Rough figures, taken from calculations and perturbed at random

## monoclinic ZrO2, Si–vacancy complex (Si_Zr–V_O)
approximate HSE results
E_bind for Si_Zr (q = 0) + V_O (q = 0) -> (Si_Zr-V_O) (q = 0) (> 0 is attractive): 1.56 eV